Estimated by a model fitted to DFT

surrogate hybrid DFT (HSE06) predicts that As on Hf's site next to interstitial Cu in monoclinic HfO2 (space group P21/c) has a pair binding energy (neutral defects, positive = bound) of 3.02 eV.